Crystal & Symmetry & Case & Method & Work function φ [eV] \\
\hline
ScCo3NiP3 & P-1 & (011) surface & ML-r2SCAN+rVV10 & 4.43 \\
Ta$_2$RhPd$_2$(31-1) surface & C2/m, no. 12 & - & ML-r2SCAN meta-GGA & 4.67 \\
SnHg$_2$Th(101) surface & I4/mmm, no. 139 & - & ML-r2SCAN meta-GGA & 4.09 \\
Ag$_6$MgGe$_2$(0001) surface & P-3m1, no. 164 & - & ML-r2SCAN+rVV10 & 4.30 \\